Output of a DFT surrogate (not simulated directly):

Calculations on a-Sc0.7Mg0.3O1.35 in contact with Si3Ge with ML-r²SCAN with hybrid band edges (remark: a learned potential made the glass; this method failed a lab check) yield an electron injection barrier of 2.00 eV. Calculations on a-DyLaO3 in contact with GaSb with ML-r²SCAN with hybrid band edges (remark: a learned potential made the glass; this method failed a lab check; 4f levels left out) yield an electron injection barrier of 2.17 eV. With ML-r²SCAN with hybrid band edges, we obtain for a-Zr0.8Hf0.2S2 in contact with Ge (remark: a learned potential made the glass; this method failed a lab check) an electron injection barrier of 1.29 eV. With ML-r²SCAN with hybrid band edges, we obtain for amorphous Y0.9Al0.1O1.5 on Si (remark: a learned potential made the glass; this method failed a lab check) an electron injection barrier of 1.74 eV. With ML-r²SCAN with hybrid band edges, we obtain for a-Al0.8Ga0.2O1.5 in contact with 4H-SiC (remark: a learned potential made the glass; this method failed a lab check) an electron injection barrier of 0.38 eV. Calculations on amorphous Si0.6N0.4O2.2 on 4H-SiC with ML-r²SCAN with hybrid band edges (remark: a learned potential made the glass; this method failed a lab check) yield an electron injection barrier of 2.53 eV. With ML-r²SCAN with hybrid band edges, we obtain for a-InPrO3 in contact with single-layer WS2 (remark: a learned potential made the glass; this method failed a lab check; 4f levels left out) an electron injection barrier of 1.29 eV. With ML-r²SCAN with hybrid band edges, we obtain for amorphous Y0.8Si0.2O1.6 on AlGaAs2 (remark: a learned potential made the glass; this method failed a lab check) an electron injection barrier of 1.50 eV. Calculations on a-Al0.5Y0.5O1.09N0.27 in contact with InP with ML-r²SCAN with hybrid band edges (remark: a learned potential made the glass; this method failed a lab check) yield an electron injection barrier of 2.38 eV. Calculations on a-Hf0.6La0.4O1.8 in contact with single-layer WS2 with ML-r²SCAN with hybrid band edges (remark: a learned potential made the glass; this method failed a lab check) yield an electron injection barrier of 2.88 eV. Calculations on a-Zr0.9Sr0.1O1.9 in contact with Si3Ge with ML-r²SCAN with hybrid band edges (remark: a learned potential made the glass; this method failed a lab check) yield an electron injection barrier of 1.48 eV. Calculations on a-Mg0.6Hf0.4O1.4 in contact with InAlAs2 with ML-r²SCAN with hybrid band edges (remark: a learned potential made the glass; this method failed a lab check) yield an electron injection barrier of 1.79 eV. With ML-r²SCAN with hybrid band edges, we obtain for a-Si0.7Lu0.3O1.13N0.48 in contact with single-layer MoS2 (remark: a learned potential made the glass; this method failed a lab check) an electron injection barrier of 2.53 eV. With ML-r²SCAN with hybrid band edges, we obtain for amorphous Si0.8Ge0.2O2 on monolayer MoTe2 (remark: a learned potential made the glass; this method failed a lab check) an electron injection barrier of 1.82 eV. With ML-r²SCAN with hybrid band edges, we obtain for a-PrO1.29P0.14 in contact with 4H-SiC (remark: a learned potential made the glass; this method failed a lab check; 4f levels left out) an electron injection barrier of -0.02 eV. Calculations on a-Sc0.5Sm0.5O1.29N0.14 in contact with GaN with ML-r²SCAN with hybrid band edges (remark: a learned potential made the glass; this method failed a lab check; 4f levels left out) yield an electron injection barrier of 1.40 eV. With ML-r²SCAN with hybrid band edges, we obtain for a-Zn0.7Y0.3O0.7N0.3 in contact with single-layer WSe2 (remark: a learned potential made the glass; this method failed a lab check) an electron injection barrier of 0.71 eV. Calculations on a-Ta0.9La0.1O1.75N0.44 in contact with GaN with ML-r²SCAN with hybrid band edges (remark: a learned potential made the glass; this method failed a lab check) yield an electron injection barrier of 0.88 eV. Calculations on a-Zr0.6Hf0.4O1.22N0.52 in contact with single-layer MoTe2 with ML-r²SCAN with hybrid band edges (remark: a learned potential made the glass; this method failed a lab check) yield an electron injection barrier of 1.13 eV. With ML-r²SCAN with hybrid band edges, we obtain for a-Be0.7Si0.3O1.3 in contact with GaAs (remark: a learned potential made the glass; this method failed a lab check) an electron injection barrier of 3.47 eV. With ML-r²SCAN with hybrid band edges, we obtain for a-Nb0.8Sc0.2O2.3 in contact with single-layer MoS2 (remark: a learned potential made the glass; this method failed a lab check) an electron injection barrier of 0.69 eV. With ML-r²SCAN with hybrid band edges, we obtain for a-Ta0.8Ba0.2O2.2 in contact with Si (remark: a learned potential made the glass; this method failed a lab check) an electron injection barrier of 0.87 eV. With ML-r²SCAN with hybrid band edges, we obtain for amorphous Si0.8In0.2O1.63N0.18 on GaN (remark: a learned potential made the glass; this method failed a lab check) an electron injection barrier of 1.71 eV. With ML-r²SCAN with hybrid band edges, we obtain for a-Ti0.8Si0.2O1.2 in contact with Si (remark: a learned potential made the glass; this method failed a lab check) an electron injection barrier of 0.62 eV.